Estimates for ideal, clean interfaces

Ru(10-10) (P63/mmc)/Ag5SbS4(010) (Cmc21); estimated r2SCAN+rVV10 (remark: this method failed a lab check: work of separation); work of separation 2.76 J/m²